Approximate values from a learned model.

- a-B0.86Zn0.14O1.43: ML-r2SCAN+rVV10 (remark: a learned potential made the glass) E-modulus 41.2 GPa
- a-C0.48La0.3Zr0.22 (2.527 g/cc): ML-r2SCAN+rVV10 (remark: a learned potential made the glass) E-modulus 99 GPa
- amorphous Ge39Te27In34: ML-r2SCAN+rVV10 (remark: a learned potential made the glass) E-modulus 43.2 GPa
- a-Zr0.44Hf0.34Ti0.22Ox: ML-r2SCAN+rVV10 (remark: a learned potential made the glass) E-modulus 139 GPa